Estimates for ideal, clean interfaces

surrogate r2SCAN+rVV10 gives ZnPdF6 (0001) on top of SrCO3 (100) an ideal work of separation (W_sep) of 0.85 J/m^2.
surrogate r2SCAN+rVV10 predicts that K (100) on top of Na (100) has an ideal work of separation (W_sep) of 0.28 J/m^2.